## Cmcm YGe(010) on Pnma SrCO3(101)
ML-r2SCAN+rVV10 with HSE06 band edges results
remark: this method failed a lab check
n-type SBH: 0.94 eV

## RaHfSi2O7 (P21/c)
ML-r2SCAN+rVV10 results
modulus of elasticity in shear: 54 GPa

## ordered CsTl₂CdBr₃.₇₅Cl₁.₂₅ (P2/c)
ML-r2SCAN+rVV10 results
estimated band gap: 3.01 eV

## SrGe₂ (P3), Ge vacancy (V_Ge) diffusion, path: the easiest
ML-r2SCAN on a learned potential's paths results
barrier height for migration: 0.59 eV

## AuK₃Cl₃ (C2/m)
ML-r2SCAN+rVV10 results
valence-band hole effective mass: 1.77 mₑ

## Pnma LaInO3(100) on P63/mmc Ru(0001), fit 2
ML-r2SCAN+rVV10 results
remark: this method failed a lab check
ideal work of separation: 2.27 J/m²

## copper(001) in contact with hafnium germanate (112)
ML-r2SCAN+rVV10 with HSE06 band edges results
n-type SBH: 2.85 eV

## R-3c NaNO3(10-14) on Pnma Sb2Se3(100)
ML-r2SCAN+rVV10 with HSE06 band edges results
hole barrier from NaNO₃ into Sb₂Se₃: -2.56 eV

## AgGd₂RbS₄ (511) surface (Cmcm)
ML-r2SCAN+rVV10 results
ionisation energy: 4.75 eV

## RhSrSi (P4/nmm)
ML-r2SCAN+rVV10 results
estimated band gap: 0.00 eV

## LiPu₇ (100) surface (P4/mmm)
ML-r2SCAN results
WF: 3.00 eV

## tungsten diselenide (0001) covered by strontium selenide (100)
ML-r2SCAN+rVV10 results
remark: this method failed a lab check
ideal work of separation: 0.34 J/m²

## interface between a-Hf₀.₅Lu₀.₅O₁.₅N₀.₁₇ and 1L molybdenum disulfide
ML-r2SCAN with hybrid band edges results
remark: a learned potential made the glass; this method failed a lab check
electron barrier from MoS₂ into Hf₀.₅Lu₀.₅O₁.₅N₀.₁₇: 2.85 eV

## stack with Bi oxide between amorphous SiO₂ and amorphous HfO₂
ML-r2SCAN results
remark: a learned potential made the glass; this method failed a lab check; the HfO2 is largely crystalline
threshold voltage shift ΔVth: -0.719 V

## R-3m RbHoO2(0001) on P3121 GeO2(10-10)
ML-r2SCAN+rVV10 with HSE06 band edges results
remark: 4f levels left out
hole barrier from RbHoO₂ into GeO₂: 3.84 eV

## melt-quenched amorphous (La₂O₃)₀.₈₆₉(ZrO₂)₀.₁₃₁
ML-r2SCAN+rVV10 results
remark: a learned potential made the glass
mass density ρm: 6.17 g/cm³

## Ba₃As₂O₈(01-12)/zinc oxide (10-10) heterointerface, lattice match 2
ML-r2SCAN+rVV10 with HSE06 band edges results
hole barrier from Ba₃As₂O₈ into ZnO: -1.11 eV

## a-SiO₂/(Ba,Sm)Ox/a-HfO₂ (Ba:Sm = 75:25 in the interlayer)
ML-r2SCAN results
remark: a learned potential made the glass; this method failed a lab check; the HfO2 is largely crystalline
threshold voltage shift ΔVth: -1.187 V

## AlLu₃S₆ (Ia-3)
ML-r2SCAN results
estimated band gap: 1.41 eV

## copper dialuminide (110) covered by magnesium heptaboride (001)
ML-r2SCAN+rVV10 results
remark: this method failed a lab check
ideal work of separation: 2.65 J/m²

## BaCdAl4O8 (P4/mmm)
ML-r2SCAN results
low-frequency dielectric constant: 10.7

## La₃YO₆ (P2₁/m), La vacancy, in the growth that favours it most
ML-r2SCAN with HSE06 band edges results
remark: further charges may be stable
formation energy with the Fermi level at midgap: 1.38 eV

## bismuth(0001)/1L germanium monosulfide
ML-r2SCAN+rVV10 results
unrelaxed work of adhesion: 0.36 J/m²

## AuLaZr (201) surface (Pnma)
an ML model of the study of adsorption in HSE06+D4 (starting from r2SCAN's structures) results
sulfur adsorption energy E_ads at the HSE06-D4 level: -3.87 eV

## BN (P63mc), As on N's site
an ML model of the study of a defect (r2SCAN+rVV10, against HSE06's band edges, with one trapped carrier's self-interaction removed) results
remark: further charges may be stable
defect formation energy at mid-gap under the most favorable growth conditions: 6.81 eV

## BiLa₃O₇ (Cmcm)
ML-r2SCAN results
valence-band hole effective mass: 2.33 mₑ

## BiAg₆Hf₆N₂ (Pmma)
ML-r2SCAN+rVV10 results
bulk modulus B0: 130 GPa

## Sc4Ru2Pd (R-3m), (01-12) surface
ML-r2SCAN results
specific surface energy: 1.43 J/m²

## Zr₅O₂ (C2/c), neutral O vacancy, O-rich
ML-r2SCAN+rVV10 results
defect formation enthalpy ΔHf: 6.06 eV

## melt-quenched amorphous (Ta₂O₅)₀.₈₃₅(PbO)₀.₁₆₅
ML-r2SCAN results
remark: a learned potential made the glass
dielectric constant κ (static): 19.8

## MgBaK₂I₆ (Cmc2₁), Co replacing Mg
ML-r2SCAN with HSE06 band edges results
remark: further charges may be stable
ε(0/−) − Ev: 3.08 eV

## Bi₂ZnNb₂Ba₄O₁₃ (Amm2)
ML-r2SCAN results
electronic contribution to the dielectric constant: 5.09